amorphous Hf0.6Tb0.4O1.8 on monolayer MoTe2
functional: ML-r²SCAN with hybrid band edges
remark: a learned potential made the glass; this method failed a lab check; 4f levels left out
electron barrier: 2.37 eV